Machine-learning estimates, not calculations

Crystal, Method, Remark, Result
Pm-3m SrTl(100) deposited on Fm-3m Al(111), ML-predicted r2SCAN+rVV10, -, work of separation per unit area 1.39 J m-2
I41/amd TbVO4(100) on P-62m CaAgAs(0001), ML-predicted r2SCAN+rVV10, -, work of separation per unit area 1.1 J m-2
I4/mmm WSi2(101) on Pa-3 ZnSe2(110), ML-predicted r2SCAN+rVV10, this method failed a lab check: work of separation, work of separation per unit area 1.88 J m-2
I4/mmm VNi3(001) deposited on Im-3m Cr(100), ML-predicted r2SCAN+rVV10, -, work of separation per unit area 4.36 J m-2
P6/mmm NbB2(10-11) deposited on R-3m Sb(0001), ML-predicted r2SCAN+rVV10, -, work of separation per unit area 0.92 J m-2
P-3m1 Sc2C(01-11) deposited on P6/mmm FeSn(0001), ML-predicted r2SCAN+rVV10, -, work of separation per unit area 2.74 J m-2
P213 PtAl(111) deposited on P63/m Nb3Se4(11-20), ML-predicted r2SCAN+rVV10, -, work of separation per unit area 1.37 J m-2
P4/mmm MnPt(110) deposited on P21/m PbTi3O7(001), ML-predicted r2SCAN+rVV10, this method failed a lab check: work of separation, work of separation per unit area 1.49 J m-2
interface between Pd(001) and In2O3(0001) (corundum structure), ML-predicted r2SCAN+rVV10, this method failed a lab check: a work of adhesion's change between two substrates, interface separation energy 1.6 J m-2
Fm-3m SrO(100) deposited on Cmc21 K2S3(010), ML-predicted r2SCAN+rVV10, -, work of separation per unit area 0.47 J m-2
Pm-3m PdCu3(100) on R-3m CdCN2(01-12), ML-predicted r2SCAN+rVV10, this method failed a lab check: work of separation, work of separation per unit area 1.27 J m-2
Fm-3m Rb2S(111) deposited on P213 OsSi(110), ML-predicted r2SCAN+rVV10, -, work of separation per unit area 0.82 J m-2
Pm-3m ZrIr3(111) deposited on P63/m Ca5P3O12F(0001), ML-predicted r2SCAN+rVV10, this method failed a lab check: work of separation, work of separation per unit area 1.24 J m-2
Pm-3m PrMg(110) on P-6m2 WN(10-10), ML-predicted r2SCAN+rVV10, -, work of separation per unit area 2.76 J m-2
Pm-3m ScAl3(100) deposited on Pm-3m BaMoO3(100), ML-predicted r2SCAN+rVV10, -, work of separation per unit area 2.85 J m-2
Fm-3m Cu(110) on R-3m YOF(0001), ML-predicted r2SCAN+rVV10, this method failed a lab check: work of separation, work of separation per unit area 0.53 J m-2